Compound & Space group & Method & ΘD [K] \\
\hline
C8H8EuFO9 & P-1 & ML-r²SCAN+rVV10 & 358 \\
Br₂Cr₃F₁₄In₂Sb₂ & P1̄ & ML-r²SCAN+U+rVV10 & 194 \\
AlO₁₃Si₂Y₅ & Pm & ML-r2SCAN & 516 \\
NbNi₃P₃ & Amm2 & ML-r²SCAN+rVV10 & 486 \\
LiRuPtSi & Pmmm & ML-r2SCAN & 443 \\
Pt₄Te₄V & I4/mmm & ML-r2SCAN & 207 \\
Ag₃Cu₂GaSc₄Zr₄ & P3m1 & ML-r2SCAN & 298 \\
La2Be2P3 & P-3m1 & ML-r2SCAN & 414 \\
F₃La & P6₃/m & ML-r2SCAN & 338 \\
Al₂Mg₃PtY₃ & P6̄2m & ML-r2SCAN & 334 \\
Ag₂CuGaSe₄ & I4̄ & ML-r2SCAN & 142 \\
GeHfS₄ & Cmc2₁ & ML-r²SCAN+rVV10 & 267 \\
SeSn₂Te & Pmc2₁ & ML-r²SCAN+rVV10 & 178 \\
AlCa₁₂K₃₅Mg₄Zr₂₈ & Pmm2 & ML-r2SCAN & 186 \\
Ca2RhCu & Amm2 & ML-r2SCAN & 270 \\
AlFe₂Ge₂PdSn₂ & P3̄m1 & ML-r2SCAN & 290 \\
As₂FeY & Pmma & ML-r2SCAN & 333 \\
HfO₂Y₂ & I4/mmm & ML-r2SCAN & 397 \\
Mg2ZnIr3Sn4 & P-4m2 & ML-r2SCAN & 173 \\
AuIrRh₆ & P4/mmm & ML-r2SCAN & 405 \\
AsLa₄Ni₁₂ & Im3̄m & ML-r2SCAN & 250 \\
Ag₂FePt & P4/mmm & ML-r2SCAN & 261 \\
Ga₃In₈Sn₂Sr₄Ta₃ & P4̄m2 & ML-r2SCAN & 227 \\
SiSn₂ & Cmce & ML-r2SCAN & 259 \\
SnH₆C₂OSF₂ & P1̄ & ML-r²SCAN+rVV10 & 252 \\
B₂Hf₃Rh₅ & P4/mbm & ML-r2SCAN & 399 \\
Co₂Ge₃KZr₅ & Pmc2₁ & ML-r2SCAN & 303 \\
As₂GeLa₄Te & P2/m & ML-r²SCAN+rVV10 & 265 \\
Ca₂O₆TaV & P2₁/m & ML-r²SCAN+U & 590 \\
BaPdZn₂ & R3m & ML-r2SCAN & 189 \\
H₃LiNO₃P & R3 & ML-r2SCAN & 538 \\
AsPo₂Se & Pmmm & ML-r²SCAN+rVV10 & 148 \\